Surrogate-model predictions

formula  functional  remark  interfacial work of separation [J m-2]
TiRu(110) (Pm-3m)/AcH<sub>2</sub>(111) (Fm-3m) interface  surrogate r²SCAN+rVV10  -  2.2
Th(111) (Fm-3m)/Li<sub>2</sub>Se(111) (Fm-3m) interface  surrogate r²SCAN+rVV10  this method failed a lab check: work of separation  0.6
Sr(111) on IrO2(101) (rutile structure)  surrogate r²SCAN+rVV10  this method has passed no lab check, and failed one on pairs that react  3.2
NbIr<sub>3</sub>(111) (Pm-3m)/HoS(100) (Fm-3m) interface  surrogate r²SCAN+rVV10  -  2.5
Pr(0001) (P6<sub>3</sub>/mmc)/Nb<sub>2</sub>O<sub>5</sub>(100) (C2/c) interface  surrogate r²SCAN+rVV10  this method failed a lab check: work of separation  2.3
CoGe<sub>2</sub>(110) (Cmce)/Sr(10-11) (P6<sub>3</sub>/mmc) interface  surrogate r²SCAN+rVV10  -  2.2
P42/mnm MgTa2O6(101) on P2/c ScTaO4(010)  surrogate r²SCAN+rVV10  -  1.3
R-3m NaInS2(10-11) on P63/mmc WSe2(0001)  surrogate r²SCAN+rVV10  -  0.3
VIr<sub>3</sub>(111) (Pm-3m)/CaAg(010) (Cmcm) interface  surrogate r²SCAN+rVV10  -  2.7
Pb(111) coating on HfO<sub>2</sub>(001) (baddeleyite type)  surrogate r²SCAN+rVV10  this method failed a lab check: a work of adhesion's change between two substrates  0.5
Pt(111) coating on rhenium diboride-structured ReB<sub>2</sub>(10−10)  surrogate r²SCAN+rVV10  this method has passed no lab check, and failed one on pairs that react  4.6
BaS(100) (Fm-3m)/CsF(110) (Fm-3m) interface  surrogate r²SCAN+rVV10  -  0.5
P4/mmm MnPd(110) on Fm-3m Rh(111)  surrogate r²SCAN+rVV10  -  4.1
BeO<sub>2</sub>H<sub>2</sub>(001) (P2<sub>1</sub>2<sub>1</sub>2<sub>1</sub>)/RbLuO<sub>2</sub>(10-14) (R-3m) interface  surrogate r²SCAN+rVV10  -  0.6
ZrB<sub>2</sub>(10-11) (P6/mmm)/Re(10-10) (P6<sub>3</sub>/mmc) interface  surrogate r²SCAN+rVV10  -  5.2
In(101) (I4/mmm)/MnO<sub>2</sub>(100) (P4<sub>2</sub>/mnm) interface  surrogate r²SCAN+rVV10  this method failed a lab check: work of separation  1.3